These calculated values have been blurred a little, so none is exact.

Entry for the Tc(10-11)/BaCu4S3(010) contact (remark: this method failed a lab check: a barrier's change between two metals on one substrate): approximate r²SCAN+rVV10 with HSE06 band edges p-SBH = about 0.2 eV.
Approximate r²SCAN+rVV10 with HSE06 band edges predicts the p-SBH for the Y2BiO2(101)/Y2O3(110) contact (remark: this method failed a lab check: a barrier's change between two metals on one substrate) to be about 3.98 eV.
Within the approximate r²SCAN with HSE06 band edges approximation, the p-SBH for a LaCu2 contact to Ga2AsP(001) (remark: this method failed its lab check) takes the value 1.3 eV.
Modelling a Ti5Si3 contact to F-terminated diamond(001) (remark: this method failed its lab check) with approximate r²SCAN with HSE06 band edges, one finds that the p-SBH is about 4.78 eV.
Density functional theory with approximate r²SCAN+rVV10 with HSE06 band edges puts the p-SBH for the Cr5B3(112)/BaMg2P2(0001) contact (remark: this method failed a lab check: a barrier's change between two metals on one substrate) at about 1.34 eV.
Method: approximate r²SCAN+rVV10 with HSE06 band edges; property: p-SBH; structure: the Ir(110)/ScAl3N4(010) [wurtzite (11-20)] contact (remark: this method failed a lab check: a barrier's change between two metals on one substrate); value: 2.41 eV.
For Cr3Ru on amorphous Al2O3 (remark: a learned potential made the glass; doubtful), approximate r²SCAN with HSE06 band edges gives the p-SBH as 3.4 eV.
Our approximate r²SCAN with HSE06 band edges estimate of the p-SBH for Be3Tl on amorphous ZrO2 (remark: a learned potential made the glass; doubtful) is 4.70 eV.
The approximate r²SCAN with HSE06 band edges p-SBH for a ScCu2Ga contact to 4H-SiC(0001) (remark: this method failed its lab check) is 1.57 eV.
The short answer is that the approximate r²SCAN with HSE06 band edges p-SBH for a Cr3Ga contact to Ge(001) (remark: this method failed its lab check) is about 0.01 eV.
With exchange and correlation described by approximate r²SCAN+rVV10 with HSE06 band edges, the p-SBH for the Pd5B2(11-1)/tetragonal BaTiO3(100) contact (remark: this method failed a lab check: a barrier's change between two metals on one substrate) is about 3.10 eV.
Turning to a Pd3Pb contact to AlGaN2(0001) (remark: this method failed its lab check), the approximate r²SCAN with HSE06 band edges p-SBH amounts to 2.39 eV.
